Neither calculated nor measured, every value below is a machine-learned model's estimate of what the named method would find. Some random noise has been added.

The surrogate HSE06 prediction for the binding energy (energy released when two neutral defects form a neutral pair) of Pd substituting for In next to the S interstitial in In2O3 is 1.0 eV.
The surrogate r2SCAN film-substrate work of separation (including relaxation, with the impurity remaining on the surface where it is more stable) for the Ir(001)/IrO2(101) (rutile structure) boundary decorated with 0.80 ML of N (remark: not checked against measurements) is about 0.6 J/m².
Applied to substitutional Hf in the first coordination shell of a single vacancy in Si (remark: all defects neutral), surrogate HSE06 gives the pairwise binding energy as about 3.2 eV.
For a system consisting of silicon containing an interstitial Al atom attached to a single SeV defect (remark: all defects neutral), the surrogate HSE06 incremental interstitial binding energy is about 5.4 eV.
